## Os(0001) coating on Hf-terminated HfB₂(0001)
ML-r²SCAN+rVV10 results
remark: this method failed a lab check
work of separation: 5.9 J/m²